Formula, Functional, Remark, Electron barrier [eV]
PrMg(100)/InGaZnO4(11-20), ML-r2SCAN+rVV10 with HSE06 band edges, this method failed a lab check; 4f levels left out, -0.20
ScAs(100)/Sr2Ge(001), ML-r2SCAN+rVV10 with HSE06 band edges, this method failed a lab check, 0.68